{"compound": "Sr4RuPd", "space_group": "C2/c", "method": "ML-r2SCAN", "G [GPa]": 11.7}
{"compound": "F18InSb3", "space_group": "P-3, no. 147", "method": "ML-r²SCAN+rVV10", "G [GPa]": 14.3}
{"compound": "AsCoO6Sn", "space_group": "P-31c, no. 163", "method": "ML-r2SCAN", "G [GPa]": 119}
{"compound": "Mo2TcV", "space_group": "P4_2/n, no. 86", "method": "ML-PBEsol", "G [GPa]": 110}